Values estimated by a neural network for possibly hypothetical materials (not first-principles results)

an ML model of a dielectric-dependent hybrid + SOC run on K0.5Na0.5TaO3/KTaO3 heterostructure grown on PbZrO3(001) (remark: this method failed a lab check) finished: hole barrier from the first layer into the second = 0.04 eV
an ML model of a dielectric-dependent hybrid + SOC run on β-Al0.25In0.25Ga1.5O3/β-(Al0.75In0.25)2O3 heterostructure grown on β-AlIn0.25Ga0.75O3(010) (remark: this method failed a lab check) finished: hole barrier from the first layer into the second = 0.26 eV
an ML model of a dielectric-dependent hybrid + SOC run on β-Al0.5In0.25Ga1.25O3/β-Al0.75In0.25GaO3 heterostructure grown on β-In0.25Ga1.75O3(010) (remark: this method failed a lab check) finished: hole barrier from the first layer into the second = 0.08 eV
an ML model of a dielectric-dependent hybrid + SOC run on SrSnO3/K0.5Na0.5NbO3 heterostructure grown on PbSnO3(001) (remark: this method failed a lab check) finished: hole barrier from the first layer into the second = -0.79 eV
an ML model of a dielectric-dependent hybrid + SOC run on BaSnO3/AgTaO3 on PrScO3(001) (remark: this method failed a lab check) finished: hole barrier from the first layer into the second = -1.06 eV
an ML model of a dielectric-dependent hybrid + SOC run on β-(Al0.75In0.25)2O3/β-(Al0.625Ga0.375)2O3 heterostructure grown on β-Ga2O3(001) (remark: this method failed a lab check) finished: hole barrier from the first layer into the second = -0.06 eV
an ML model of a dielectric-dependent hybrid + SOC run on SrGeO3/NaTaO3 heterostructure grown on K0.5Ag0.5NbO3(001) (remark: this method failed a lab check) finished: hole barrier from the first layer into the second = 0.41 eV
an ML model of a dielectric-dependent hybrid + SOC run on β-Al1.25Ga0.75O3/β-Al1.5Ga0.5O3 on β-Al0.5In0.25Ga1.25O3(−201) (remark: this method failed a lab check) finished: hole barrier from the first layer into the second = 0.09 eV
an ML model of a dielectric-dependent hybrid + SOC run on SrZr0.5Ti0.5O3/LaAl0.5In0.5O3 heterostructure grown on AgTa0.75Nb0.25O3(001) (remark: this method failed a lab check) finished: hole barrier from the first layer into the second = -0.03 eV
an ML model of a dielectric-dependent hybrid + SOC run on K0.5Na0.5Ta0.25Nb0.75O3/AgNbO3 heterostructure grown on YSc0.25In0.75O3(001) (remark: this method failed a lab check) finished: hole barrier from the first layer into the second = -0.68 eV
an ML model of a dielectric-dependent hybrid + SOC run on YAl0.25In0.75O3/LaGa0.5In0.5O3 heterostructure grown on Ba0.5Sr0.5TiO3(001) (remark: this method failed a lab check) finished: hole barrier from the first layer into the second = 0.13 eV
an ML model of a dielectric-dependent hybrid + SOC run on β-Al0.75Ga1.25O3/β-Al1.5Ga0.5O3 on β-AlGaO3(001) (remark: this method failed a lab check) finished: hole barrier from the first layer into the second = 0.22 eV
an ML model of a dielectric-dependent hybrid + SOC run on β-AlIn0.5Ga0.5O3/β-Al1.5In0.5O3 on β-Al1.25In0.5Ga0.25O3(010) (remark: this method failed a lab check) finished: hole barrier from the first layer into the second = 0.18 eV
an ML model of a dielectric-dependent hybrid + SOC run on LaSc0.25In0.75O3/CaZrO3 heterostructure grown on BaTiO3(001) (remark: this method failed a lab check) finished: hole barrier from the first layer into the second = 0.66 eV
an ML model of a dielectric-dependent hybrid + SOC run on PbTiO3/BiSc0.25In0.75O3 heterostructure grown on SrSnO3(001) (remark: this method failed a lab check) finished: hole barrier from the first layer into the second = 0.25 eV
an ML model of a dielectric-dependent hybrid + SOC run on β-AlGaO3/β-Al0.25In0.25Ga1.5O3 heterostructure grown on β-AlIn0.5Ga0.5O3(010) (remark: this method failed a lab check) finished: hole barrier from the first layer into the second = -0.01 eV
an ML model of a dielectric-dependent hybrid + SOC run on Sr0.5Pb0.5HfO3/CaSnO3 heterostructure grown on NdGaO3(001) (remark: this method failed a lab check) finished: hole barrier from the first layer into the second = 1.73 eV
an ML model of a dielectric-dependent hybrid + SOC run on β-Al0.75In0.5Ga0.75O3/β-Al1.5Ga0.5O3 on β-Ga2O3(001) (remark: this method failed a lab check) finished: hole barrier from the first layer into the second = 0.42 eV
an ML model of a dielectric-dependent hybrid + SOC run on Sr0.5Pb0.5HfO3/LaScO3 heterostructure grown on KTaO3(001) (remark: this method failed a lab check) finished: hole barrier from the first layer into the second = 0.71 eV
an ML model of a dielectric-dependent hybrid + SOC run on PbZrO3/BiScO3 heterostructure grown on PbZr0.75Sn0.25O3(001) (remark: this method failed a lab check) finished: hole barrier from the first layer into the second = 0.14 eV
an ML model of a dielectric-dependent hybrid + SOC run on BiScO3/Ba0.5Pb0.5Sn0.5Ti0.5O3 on KNbO3(001) (remark: this method failed a lab check) finished: hole barrier from the first layer into the second = 0.41 eV
an ML model of a dielectric-dependent hybrid + SOC run on K0.5Ag0.5SbO3/NaTaO3 heterostructure grown on NdScO3(001) (remark: this method failed a lab check) finished: hole barrier from the first layer into the second = 0.57 eV
an ML model of a dielectric-dependent hybrid + SOC run on K0.5Ag0.5NbO3/KTaO3 heterostructure grown on LSAT(001) (remark: this method failed a lab check) finished: hole barrier from the first layer into the second = 0.87 eV
an ML model of a dielectric-dependent hybrid + SOC run on NaTaO3/BaHf0.75Sn0.25O3 on BaGeO3(001) (remark: this method failed a lab check) finished: hole barrier from the first layer into the second = 0.14 eV